Machine-learning estimates, not calculations

Compound  Symmetry  Case  Method  Remark  Result
α-quartz SiO2  P3221  interstitial F next to interstitial Li  ML-estimated HSE06  shallow levels aren't counted  (2-/0) level's depth below the conduction band minimum 0.17 eV
IGZO  P2/m  vacant Ga site adjacent to a vacant Ga site, ordered arrangement of the alloy atoms  ML-estimated HSE06  shallow levels aren't counted  (3-/2-) level's depth below the conduction band minimum 0.99 eV
zincblende gallium phosphide  -  Cd-on-Ga substitution adjacent to a Ta-on-Ga substitution  ML-predicted HSE06  shallow levels aren't counted  donor ionization energy (0/+) 1.11 eV
monoclinic gallium oxide  -  Ge-on-Ga substitution adjacent to a La-on-Ga substitution  ML-estimated HSE06  shallow levels aren't counted  (+/2+) level's depth below the conduction band minimum 3.86 eV
cassiterite (tin dioxide)  -  Fe-on-Sn substitution adjacent to an Y-on-Sn substitution  estimated HSE06  shallow levels aren't counted  donor ionization energy (0/+) 2.09 eV
monoclinic ZrO2  P21/c  P on O's site next to interstitial Na  ML-HSE06  shallow levels aren't counted  (6+/8+) level's depth below the conduction band minimum 3.98 eV
2H-WSe2  P63/mmc  C on Se's site next to Sc on W's site  surrogate HSE06  shallow levels aren't counted  (2-/-) level's depth below the conduction band minimum 0.61 eV
monoclinic hafnium oxide  P21/c  Al-on-Hf substitution adjacent to an interstitial Ni atom  estimated HSE06  shallow levels aren't counted  donor ionization energy (0/+) 3.13 eV
α-alumina  -  Cd-on-Al substitution adjacent to an interstitial H atom  ML-estimated HSE06  shallow levels aren't counted  donor ionization energy (0/+) 7.54 eV
α-quartz GeO2  P3121  As on Ge's site next to S on O's site  estimated HSE06  shallow levels aren't counted  (-/+) level's depth below the conduction band minimum 1.3 eV
zircon-type hafnium silicate  -  In-on-Si substitution adjacent to a Sn-on-Hf substitution  ML-HSE06  shallow levels aren't counted  (3-/-) level's depth below the conduction band minimum 1.69 eV
zincblende zinc selenide  F-43m  interstitial C atom adjacent to an interstitial Cr atom  ML-estimated HSE06  shallow levels aren't counted  donor ionization energy (0/+) 1.06 eV
sinoite (disilicon dinitride oxide)  -  Mg-on-Si substitution adjacent to a S-on-O substitution  surrogate HSE06  shallow levels aren't counted  (-/0) level's depth below the conduction band minimum 4.34 eV
4H-SiC  P63mc  O on C's site next to Sc on Si's site  ML-predicted HSE06  shallow levels aren't counted  donor ionization energy (0/+) 0.62 eV
2H-aluminum nitride  -  Mo-on-Al substitution adjacent to a N-on-Al antisite defect  ML-predicted HSE06  shallow levels aren't counted  (3-/2-) level's depth below the conduction band minimum 0.98 eV
wurtzite GaN  P63mc  I on N's site next to Mn on Ga's site  ML-HSE06  shallow levels aren't counted  (+/2+) level's depth below the conduction band minimum 2.33 eV